Crystal; Space group; Functional; Mean interband ε″ (800–2500 nm)
Pd-Cu-Ga compound Pd4CuGa5; No. 123; ML-DFT-r2SCAN; 29.0